Ca₂TiSnSi₂O₁₀ [P1̄], Hᵢ by ML-r2SCAN with HSE06 band edges (remark: further charges may be stable) => E(0/1+) - E_VBM 3.84 eV
P2₁3 iron monosilicide (100) with a P4₂/mnm molybdenum dioxide (100) overlayer by ML-r2SCAN+rVV10 with HSE06 band edges (remark: this method failed a lab check) => Schottky barrier to the conduction band 0.85 eV
Dy₂(SO₄)₃ [Pbcn], (100) facet by ML-r²SCAN (remark: 4f levels left out) => valence band maximum below the vacuum level 7.97 eV
amorphous Bi42Ti35La23 oxide by ML-r2SCAN+rVV10 (remark: a learned potential made the glass) => mass density (ρ) 6.73 g/cm³
aluminum nitride (0001) covered by vanadium tetraphosphide by ML-r2SCAN with HSE06 band edges (remark: this method failed a lab check) => Schottky barrier to the conduction band 2.16 eV
RbKCO₃ [Ama2], (001) facet by ML-r²SCAN => specific surface energy 0.31 J/m2
reppiaite (Mn₅V₂O₈(OH)₄) by ML-r2SCAN+U+rVV10 => shear modulus 32.2 GPa
Fm3̄m strontium fluoride (110)/F4̄3m gallium antimonide (110) by ML-r2SCAN+rVV10 with HSE06 band edges => E_v(SrF₂) - E_v(GaSb) -6.02 eV